At the ML-r2SCAN with hybrid band edges level, a SiGe3 channel with a Sc0.9Hf0.1O1.55 dielectric (remark: a learned potential made the glass; this method failed a lab check) shows an electron barrier of 2.33 eV.
According to ML-r2SCAN with hybrid band edges, amorphous Si0.8Mg0.2O1.8 on InSb (remark: a learned potential made the glass; this method failed a lab check) has an electron barrier of 4.56 eV.
At the ML-r2SCAN with hybrid band edges level, an In2AsP channel with a B2O3 dielectric (remark: a learned potential made the glass; this method failed a lab check) shows an electron barrier of 5.11 eV.
At the ML-r2SCAN with hybrid band edges level, amorphous Ge0.6Sn0.4O2 on 4H-SiC (remark: a learned potential made the glass; this method failed a lab check) shows an electron barrier of -1.16 eV.
At the ML-r2SCAN with hybrid band edges level, a GaN channel with a Sc0.6Cu0.4O1.3 dielectric (remark: a learned potential made the glass; this method failed a lab check) shows an electron barrier of 1.10 eV.
According to ML-r2SCAN with hybrid band edges, a GaAs channel with a Tm0.6Ta0.4O1.9 dielectric (remark: a learned potential made the glass; this method failed a lab check; 4f levels left out) has an electron barrier of 1.81 eV.
According to ML-r2SCAN with hybrid band edges, a GaN channel with a Ta0.9Zr0.1Se2.45 dielectric (remark: a learned potential made the glass; this method failed a lab check) has an electron barrier of 0.89 eV.
According to ML-r2SCAN with hybrid band edges, a Ga2AsP channel with a LaYO3 dielectric (remark: a learned potential made the glass; this method failed a lab check) has an electron barrier of 1.44 eV.
At the ML-r2SCAN with hybrid band edges level, amorphous Dy2O3 on 4H-SiC (remark: a learned potential made the glass; this method failed a lab check; 4f levels left out) shows an electron barrier of -0.31 eV.
At the ML-r2SCAN with hybrid band edges level, a GaN channel with a Ti0.1Hf0.9O2 dielectric (remark: a learned potential made the glass; this method failed a lab check) shows an electron barrier of 1.55 eV.
According to ML-r2SCAN with hybrid band edges, a monolayer MoTe2 channel with a Si0.9Mg0.1O1.9 dielectric (remark: a learned potential made the glass; this method failed a lab check) has an electron barrier of 2.25 eV.
At the ML-r2SCAN with hybrid band edges level, a Ge7Sn channel with a SiO2 dielectric (remark: a learned potential made the glass; this method failed a lab check) shows an electron barrier of 4.55 eV.
According to ML-r2SCAN with hybrid band edges, amorphous Ti0.8Nd0.2O1.9 on 4H-SiC (remark: a learned potential made the glass; this method failed a lab check; 4f levels left out) has an electron barrier of -0.37 eV.
At the ML-r2SCAN with hybrid band edges level, a monolayer WS2 channel with an AlPO4 dielectric (remark: a learned potential made the glass; this method failed a lab check) shows an electron barrier of 2.46 eV.
At the ML-r2SCAN with hybrid band edges level, a monolayer WS2 channel with a B0.9Ta0.1O1.6 dielectric (remark: a learned potential made the glass; this method failed a lab check) shows an electron barrier of 2.20 eV.
According to ML-r2SCAN with hybrid band edges, an InGaAs2 channel with a Ti0.8Y0.2O1.9 dielectric (remark: a learned potential made the glass; this method failed a lab check) has an electron barrier of 1.62 eV.
According to ML-r2SCAN with hybrid band edges, a GaAs channel with a Si0.8Mg0.2O1.8 dielectric (remark: a learned potential made the glass; this method failed a lab check) has an electron barrier of 3.50 eV.
According to ML-r2SCAN with hybrid band edges, a Si channel with an Al0.5Ca0.5O0.76N0.33 dielectric (remark: a learned potential made the glass; this method failed a lab check) has an electron barrier of 1.11 eV.
According to ML-r2SCAN with hybrid band edges, a Si channel with a Be0.4Mg0.6O dielectric (remark: a learned potential made the glass; this method failed a lab check) has an electron barrier of 1.90 eV.
According to ML-r2SCAN with hybrid band edges, amorphous Ge0.8Ho0.2O1.9 on 4H-SiC (remark: a learned potential made the glass; this method failed a lab check; 4f levels left out) has an electron barrier of 0.03 eV.
According to ML-r2SCAN with hybrid band edges, a monolayer WS2 channel with a La0.8Ga0.2O1.5 dielectric (remark: a learned potential made the glass; this method failed a lab check) has an electron barrier of 3.23 eV.
At the ML-r2SCAN with hybrid band edges level, a monolayer WSe2 channel with an YNbO4 dielectric (remark: a learned potential made the glass; this method failed a lab check) shows an electron barrier of 0.80 eV.
At the ML-r2SCAN with hybrid band edges level, a Si channel with a Be0.9Si0.1O1.1 dielectric (remark: a learned potential made the glass; this method failed a lab check) shows an electron barrier of 2.66 eV.
At the ML-r2SCAN with hybrid band edges level, an InP channel with an Y0.8Zn0.2O1.4 dielectric (remark: a learned potential made the glass; this method failed a lab check) shows an electron barrier of 2.01 eV.
At the ML-r2SCAN with hybrid band edges level, a monolayer WS2 channel with an YN0.6O0.6 dielectric (remark: a learned potential made the glass; this method failed a lab check) shows an electron barrier of 1.88 eV.
At the ML-r2SCAN with hybrid band edges level, a GaAs channel with an Al0.8Dy0.2O1.5 dielectric (remark: a learned potential made the glass; this method failed a lab check; 4f levels left out) shows an electron barrier of 2.22 eV.
At the ML-r2SCAN with hybrid band edges level, amorphous Pr1O0.91N0.39 on GaN (remark: a learned potential made the glass; this method failed a lab check; 4f levels left out) shows an electron barrier of 0.42 eV.
According to ML-r2SCAN with hybrid band edges, amorphous Dy0.6Al0.4O1.5 on 4H-SiC (remark: a learned potential made the glass; this method failed a lab check; 4f levels left out) has an electron barrier of 0.51 eV.
At the ML-r2SCAN with hybrid band edges level, a GaAs channel with a Ta0.7La0.3O1.89N0.21 dielectric (remark: a learned potential made the glass; this method failed a lab check) shows an electron barrier of 1.33 eV.
According to ML-r2SCAN with hybrid band edges, a GaN channel with a NdN0.27O1.09 dielectric (remark: a learned potential made the glass; this method failed a lab check; 4f levels left out) has an electron barrier of 0.75 eV.
According to ML-r2SCAN with hybrid band edges, an InP channel with an Al0.6Ta0.4O1.63N0.18 dielectric (remark: a learned potential made the glass; this method failed a lab check) has an electron barrier of 2.25 eV.
According to ML-r2SCAN with hybrid band edges, a 4H-SiC channel with a Lu0.6Nb0.4O1.9 dielectric (remark: a learned potential made the glass; this method failed a lab check) has an electron barrier of -0.13 eV.